crystal  symmetry  system  theory  ionization potential [eV]
orthorhombic AsBiSe$_3$ (102) surface  No. 62  from the bulk band edges  ML-HSE06  5.6
hexagonal CuLu$_3$S$_7$Si (11$\bar{2}$0) surface  No. 173  from the bulk band edges  ML-HSE06  5.2
rhombohedral Ag$_3$Al$_3$O$_9$Rb$_3$Ru (11$\bar{2}$0) surface  No. 166  from the bulk band edges  ML-r²SCAN  3.2
tetragonal BeMgSe$_2$ (102) surface  No. 115  from the bulk band edges  ML-HSE06  6.5
trigonal O$_2$Zr (0001) surface  No. 164  from the bulk band edges  ML-r2SCAN+rVV10  8.5
orthorhombic CuS$_3$ScSn (100) surface  No. 63  from the bulk band edges  ML-r²SCAN  4.9
trigonal Na$_3$O$_5$Ru (10$\bar{1}$2) surface  No. 152  from the bulk band edges  ML-HSE06  5.7
tetragonal Ba$_4$O$_{10}$Zr$_3$ (100) surface  No. 139  from the bulk band edges  ML-HSE06  5.3